None of the values below was calculated or measured; each is a machine-learned estimate of what the named method would yield. Some random noise has been added.

For the vacancy-Y pair (V_Zn–Y_Zn) in ZnSe (zinc(II) selenide), the binding energy E_b (neutral defects, positive means attraction) at the ML-estimated DFT-HSE06 level of theory is 2.3 eV.
For La0.6Al0.4O1.5 on Ge(001) with a single S interstitial at the interface (remark: an idealized interface; a learned potential made the glass), ML-estimated DFT-r2SCAN gives the energy of segregation (dopant at the optimal interface site minus dopant in the semiconductor) as about -1.9 eV.
In ML-estimated DFT-r2SCAN, the bulk-to-interface transfer energy (dopant energy at the best interface site minus that in the semiconductor) associated with the Hf_i defect at the plane of contact between ZrVSi and SiGe(110) (remark: an idealized interface) is about -2.5 eV.
The ML-estimated DFT-r2SCAN data give the relaxed work of adhesion for the interface between Ga(010) and ZrC(001) (rock salt structure) containing F at 1.11 monolayer coverage (remark: not checked against measurements) as 1.4 J m-2.
